Surrogate-model predictions (not calculations):

According to ML-r²SCAN, TaW₃ (#71) has an average linear thermal expansion coefficient at 300 K of 5 ×10⁻⁶ K⁻¹.
According to ML-r²SCAN+rVV10, the hexagonal InN (10-10)/α-Pt₂Si (112) interface (remark: this method failed a lab check) has an interfacial work of separation of 2.3 J/m².
According to ML-HSE06+SOC, Al0.125Ga0.875As/MgS0.625Te0.375 on GaAs(001) (remark: this method failed a lab check) has a valence band offset of Al₀.₁₂₅Ga₀.₈₇₅As with respect to MgS₀.₆₂₅Te₀.₃₇₅ of 0.7 eV.
At the ML-r²SCAN+rVV10 with HSE06 band edges level, the Au (100)/monolayer MoTe₂ contact (remark: this method failed a lab check) shows a barrier height Φ_Bn of 0.7 eV.
According to ML-r²SCAN with HSE06 band edges, carbon replacing phosphorus in PdP₂ (#15) (remark: further charges may be stable) has a trap level E_t − E_v (0/-1) of 0.1 eV.
According to ML-r²SCAN, Cu with Tc in solid solution (400 K) has a Gibbs energy of GB segregation of -0.3 eV.
According to ML-HSE06+SOC, the CdS₀.₃₁₂₅Se₀.₆₈₇₅–Al₀.₄₃₇₅Ga₀.₅₆₂₅As heterointerface, strained to InP (001) (remark: this method failed a lab check) has a conduction band offset of Al₀.₄₃₇₅Ga₀.₅₆₂₅As with respect to CdS₀.₃₁₂₅Se₀.₆₈₇₅ of 0.8 eV.
At the ML-r²SCAN level, an amorphous SiO₂/HfO₂ gate stack with 50% Ge–50% W oxide dipole layer (remark: a learned potential made the glass; this method failed a lab check; the HfO2 is largely crystalline) shows a ΔV_th of -0.20 V.
According to ML-r²SCAN, Ta₆MnNb₈Ir (#65) has a plasma energy of 5.1 eV.
At the ML-r²SCAN with HSE06 band edges level, a W₂B/AlP (110) stack (remark: this method failed a lab check) shows a barrier height Φ_Bn of 0.6 eV.
According to ML-r²SCAN+rVV10 with HSE06 band edges, the L12 HfIr₃ (100)/orthorhombic BaSiO₃ (001) contact (remark: this method failed a lab check) has a barrier height Φ_Bn of 1.7 eV.
At the ML-RPBE level, the (112) surface of Ni4Au7 (P-1) shows a DFT-RPBE adsorption energy E_ads of O of 1.0 eV.
According to ML-r²SCAN, amorphous SiO2/HfO2 with an oxide layer of 50% Ba and 50% Sm (remark: a learned potential made the glass; this method failed a lab check; the HfO2 is largely crystalline) has a ΔV_th of -1.00 V.
According to ML-r²SCAN, a (013)-oriented surface of Pd₃PtBi₂ (#71) has an E_surf of 0.8 J/m².
At the ML-r²SCAN+rVV10 level, Li₂HfI₆ (#163) shows a hole effective mass m_h* of 1.2 m0.
According to ML-r²SCAN+rVV10, Si-P-B-O glass (cation ratio Si:P:B = 58:30:12) (remark: a learned potential made the glass) has a ΔE_form of -2.7 eV atom⁻¹.
According to ML-r²SCAN, K₂NaAgF₆ (#225) has an estimated energy band gap of 1.4 eV.
At the ML-DD-RSH-CAM level, niobium replacing titanium in K₂TiO₃ (#63) (remark: further charges may be stable) shows a trap level E_t − E_v (+1/0) of 5.2 eV.
At the ML-r²SCAN+rVV10 level, amorphous As30S46Se24 (remark: a learned potential made the glass) shows an elastic modulus of 13 GPa.
According to ML-r²SCAN, a (101)-oriented surface of Na₂MgSnSe₄ (#82) has a valence band maximum below the vacuum level of 5.3 eV.
At the ML-r²SCAN level, a dilute Au dopant in Rh shows a solution enthalpy referenced to the pure solute element of 0.8 eV.
According to ML-r²SCAN, Ni₆Y₅Ga (#10) has a formation energy from the elements of -0.4 eV atom⁻¹.
According to ML-r²SCAN, Si$_{0.7}$Ta$_{0.3}$O$_{1.56}$N$_{0.39}$ glass (remark: a learned potential made the glass) has an energy of formation per atom of -2.5 eV atom⁻¹.
According to ML-r²SCAN+rVV10, Pt(111) on Pd2Si(11−21) (Fe2P structure) (remark: this method failed a lab check) has an interfacial work of separation of 3.7 J/m².